Estimates, from a fitted model

For each compound: ML-estimated formation energy [eV per atom]; ML-estimated average atomic volume [Å^3]; ML-estimated thermal conductivity λ [W/(m K)]; ML-estimated linear thermal expansion coefficient [10⁻⁶/K]
GdCoFe₄ (space group P6/mmm), -0.11 14.35 17.7 11.6
AgWO2, -1.3 12.80 15.7 7.2
Co₄S, -0.13 11.81 3.89 12.1
Li₃MoN₃, -0.70 11.55 5.4 18.6
HfSn13, -0.14 26.4 20.1 18.0
Zr₂P, -1.2 18.69 12.9 9.3
ZnH4SO6, -1.4 9.43 1.29 19.2
BaMg2F6 (space group I4/mmm), -4.0 13.34 2.61 16.8
K₂Sr₂Zr₂O₇, -3.2 16.15 1.79 12.0
CuPb₄, 0.04 26.2 20.1 24.0
Nd₃NbSe₇, -1.7 24.3 0.68 13.7
Zn₂SO₄, -1.7 13.61 2.22 12.6
HoRhO3, -2.5 11.29 4.55 8.0
Sm₃Ga₆Fe₂₀, -0.19 14.28 11.8 12.7
Ti₇Cr₆, -0.05 14.57 25.3 9.3
NaGdI₄, -1.5 40.0 0.59 26.8
Gd₄In₃, -0.57 28.1 3.25 14.5
TeI₂, -0.09 40.2 0.85 32.1
Y₇O₁₂, -3.9 14.67 13.0 8.2
Sm₃Fe₅O₁₂, -2.6 12.23 4.81 8.2
K₉BW₃N₁₀, -0.60 19.43 1.78 23.8
InClO, -1.7 19.05 6.3 15.7
Ba₂Y, 0.03 50.4 5.1 18.3
H₀.₉₉₅Se₀.₀₀₅, 0.05 13.53 3.36 45.3
PrP5O14, -2.7 13.14 2.29 13.5
BaCe₀.₉₉Y₀.₀₁O₂.₉₇₅, -3.5 16.99 3.25 8.9
FeN₂, 0.14 8.07 47.2 8.6
ZrGe₃, -0.53 17.95 24.6 12.3
LiClO₂F₂, -1.0 13.70 1.13 44.9
Si0.9Ge0.1S2, -0.8 24.0 3.93 10.4
TeRh3, -0.17 15.77 14.0 10.6
TiGe, -0.68 16.14 7.8 11.1